Values estimated by a neural network for materials that may not exist (not first-principles results):

Calculations on Sc3InTe6 [No. 58] with ML-r²SCAN+rVV10, without spin-orbit coupling, over all directions yield a me* of 0.73 m_e.

Calculations on the CdAl2SiAs4 (110) surface [No. 111] with ML-r²SCAN+rVV10 yield a γ_surf of 0.80 J m⁻².